A fitted model's guesses for real and hypothetical materials

With ML-r²SCAN, we obtain for RuAs<sub>4</sub> (#12) a direction-averaged phonon thermal conductivity of the isotopically pure crystal at room temperature from the Boltzmann transport equation with r2SCAN of 26.2 W/m-K. With ML-r²SCAN, we obtain for the (01-12) surface of ScMn<sub>6</sub>Sn<sub>7</sub> (#160) an E<sub>vac</sub> − E<sub>F</sub> of 4.21 eV. With ML-r2SCAN+rVV10 with HSE06 band edges, we obtain for antimony replacing germanium in ZnGe<sub>2</sub>P<sub>2</sub> (#22) (remark: further charges may be stable) a (0/+) thermodynamic transition level above the valence band edge of 1.04 eV. Calculations on KNbAg<sub>2</sub>Te<sub>2</sub>Se<sub>8</sub> (#2) with ML-DD-RSH-CAM with spin-orbit coupling yield a predicted energy band gap of 1.40 eV.